Predictions of a model fitted to DFT for materials that may not exist (not first-principles results):

When Co3O13SbSi2Sr2Ta (P-1) (for T = 300 K) is calculated with ML-r²SCAN+U, the kL (no isotope scattering) is 1.63 W/mK. When Be8CdGaSb5Te7 (Pmn21) (at 300 K) is calculated with ML-r2SCAN, the kL (no isotope scattering) is 15.4 W/mK. When OS8Sn2Y4Zn (C2/c) (for T = 300 K) is calculated with ML-r2SCAN, the kL (no isotope scattering) is 0.96 W/mK. When Be2SnTe3 (P3m1) (temperature: 300) is calculated with ML-r²SCAN+rVV10, the mean κ_lat at 300 K with no phonon–isotope scattering (r2SCAN phonon BTE) is 8.7 W/mK.